Estimates, from a fitted model

For each compound: ML-estimated volume per atom [Å^3]; ML-estimated thermal conductivity [W/(m K)]; ML-estimated incompressibility [GPa]; ML-estimated enthalpy of formation from the elements [eV/at.]
Ca$_3$MnF$_7$: 13.72 2.57 80 -3.8
PdC$_4$S$_2$I$_2$: 24.3 2.28 13.3 0.24
CaCo$_4$O$_4$: 10.88 3.27 148 -1.6
AgMgNbH$_2$O$_5$: 10.83 1.34 83 -2.0
Na$_{1.884}$Au$_{0.0307}$In$_{0.0077}$O: 14.65 5.3 49.8 -1.4
ZrGeAu: 17.96 9.5 139 -0.69
Cs$_3$Eu$_3$SbCl$_{15}$: 31.2 0.71 16.1 -2.1
Ba$_2$FeSbO$_6$: 13.40 4.79 159 -2.4
As3Fe3O13Sr: 12.92 3.21 88 -1.8
La$_2$Cu$_2$Au: 23.3 10.8 61 -0.43
SmMgSi: 22.6 6.5 67 -0.62
Ga5Co2: 14.63 8.0 123 -0.27
KNaZr$_2$F$_{11}$: 14.97 1.47 28.9 -3.8
H$_{12}$FeC$_6$Se$_3$I$_2$: 14.18 1.88 11.4 -0.04
K$_3$Tm$_{0.3}$Y$_{0.7}$Si$_2$O$_7$ (P6$_3$/mcm): 15.57 1.75 72 -3.0
Ca$_3$TiBe$_2$Si$_2$P$_6$O$_{20}$: 12.70 3.07 78 -2.9
CsBa$_4$Nb$_3$O$_{12}$: 17.45 1.27 66 -3.1
TmCu2Ga: 16.04 27.9 101 -0.45
Na$_4$OsO$_5$: 11.79 3.06 58 -1.6
Sr$_4$I$_{5.95}$Br$_{0.05}$O: 35.7 0.58 23.8 -2.2
SrNiSiRb2O5: 16.21 1.82 62 -2.4
K2V2P2O11: 14.00 2.28 43.9 -2.5
MgFeRu$_4$O$_8$: 10.95 5.2 190 -1.5
Cs$_2$LiCrI$_6$: 39.6 0.403 12.5 -1.2